Machine-learning estimates, not calculations

Formula & Functional & Ideal work of separation (W_sep) [J/m^2] \\
\hline
P63/mmc Hf(10-11) on Pm-3m TmIn3(100) & surrogate r2SCAN+rVV10 & 2.91 \\
MnPd (101)/LaPt2 (110) & surrogate r2SCAN+rVV10 & 3.22 \\